We used a machine-learned model to estimate what the named method would give for every value below; these are not calculations or measurements. Some random noise has been added.

Result for the Lu/SiGe(001) interface with the Na interstitial (remark: an idealized interface), ML-estimated r²SCAN level, interface segregation energy: -0.51 eV.
With ML-estimated r²SCAN, the dopant segregation energy (positive if the dopant prefers the semiconductor interior to every interface site) for Zn at an interstitial site where Ti₀.₈B₀.₂O₁.₆₃N₀.₁₈ meets SiGe(001) (remark: an idealized interface; a learned potential made the glass) is -1.8 eV.
For the Te_Ge substitutional defect at the interface between Cd and Ge(001) (remark: an idealized interface), the ML-estimated r²SCAN segregation energy is -2.2 eV.
The ML-estimated r²SCAN functional places the segregation energy (best interface site versus semiconductor bulk, negative values favour pile-up) for one Na atom in an interstitial position at the Si(111) face beneath a layer of NbGe₂ (remark: an idealized interface) at -1.2 eV.
Q: What is the ML-estimated r²SCAN segregation energy per dopant atom for Bi at a site normally held by Si where WSi₂ meets SiGe(110) (remark: an idealized interface)? A: -0.9 eV.
Applied to an extra Cr atom between lattice sites at the junction of Yb (fcc) and Si(111) (remark: an idealized interface), ML-estimated r²SCAN gives the segregation energy (best interface site versus semiconductor bulk, negative values favour pile-up) as -0.5 eV.
Evaluating the segregation energy per atom (most stable interface position minus a position inside the semiconductor) for the C_i defect at the interface between LaC₂ (relaxed from COD 4124622) and Si(001) (remark: an idealized interface) with ML-estimated r²SCAN gives -3.19 eV.
Using ML-estimated r²SCAN, we find that the interface segregation energy for a substitutional Sb atom at the plane of contact between MgGa₂ and Si(111) (remark: an idealized interface) is -1.0 eV.
We report the ML-estimated r²SCAN interfacial segregation energy for BaGe on Si(111) with In at a site normally held by Si at the interface (remark: an idealized interface) as -1.2 eV.
For reference, the ML-estimated r²SCAN dopant segregation energy (positive if the dopant prefers the semiconductor interior to every interface site) for In substituting for Si at the buried interface of NbRh₃-covered SiGe(001) (remark: an idealized interface) is -0.9 eV.
Estimated dopant segregation energy for In on a host lattice site at the buried interface of Sb-covered SiGe(110) (remark: an idealized interface) (ML-estimated r²SCAN): -1.23 eV.
Question: For interstitial Co sitting between the CrGe (FeSi type) film and the Si(111) surface (remark: an idealized interface), what is the minimum segregation energy (interface minus semiconductor interior, at the most favourable site) in ML-estimated r²SCAN? Answer: about -2.1 eV.
